Estimates, from a fitted model

Columns: ML-estimated mean atomic volume [Å³]; ML-estimated characteristic Debye temperature [K]; ML-estimated highest phonon frequency [cm⁻¹]; ML-estimated Vickers hardness [gigapascals]
Sr2CaCr2CuF14, 13.01, 388, 631, 4.0
Tl2Ag2ReSe4, 25.7, 119, 262, 1.1
Ca2AgClO6, 13.66, 328, 958, 2.8
KTi2SiH3O8, 11.29, 488, 2192, 5.6
CH7NO5PbSb, 11.02, 244, 2957, 1.1
CdBN5H2, 11.52, 279, 3612, 2.2
TiAl2Si, 15.05, 663, 394, 4.8
NbTc (Pm-3m), 15.87, 436, 209, 5.2
NaDyNiTeO6, 11.69, 448, 752, 6.9
HfRu2, 16.01, 311, 294, 8
Na2KFeC6N6, 16.92, 276, 2101, 1.8
C16H8Br6IO12, 14.53, 195, 3301, 1.6
K2Nd4N9O2 (P2_1/m), 15.68, 341, 1235, 6.5
Ce4Ge2Se3O7, 17.29, 325, 587, 6.3
KB6C8S4Cl6, 18.65, 231, 1808, 2.9
YNiAu, 18.50, 237, 211, 4.4
La4Mo4O11, 13.03, 425, 644, 7.9
CrPb2O4F2 (C2/c), 15.08, 216, 946, 2.1
DyLa4Pb5O8 (P2_1/c), 20.7, 206, 523, 3.3
K2OsCCl5O, 24.8, 155, 1291, 1.0
C6H4Br5OSTe2, 19.74, 149, 2922, 1.3
EuCuBrSb, 26.4, 171, 181, 1.8
SiH4OBr, 14.78, 207, 2770, 1.1
YbZn3, 18.81, 264, 204, 3.1